Estimates, from a fitted model

# ML-estimated band gap energy [electron volts]; ML-estimated Debye temperature [K]
K2WBr6, 1.5 127
Sc0.95Y0.05BiO3, 3.1 365
KLu2CuSe4, 1.7 219
PbS0.04O0.96, 2.1 165
KPHg, 0.47 200
LiBi0.43Te1.57O6, 3.2 390
Ba3SnSb2S8, 1.7 223
LiBi2O6, 1.8 350